# Output of a DFT surrogate for materials that may not exist

Calculations on Pd2Si on GaN(10-10) with ML-r²SCAN with HSE06 band edges (remark: this method failed a lab check) yield an n-type Schottky barrier of 1.0 eV.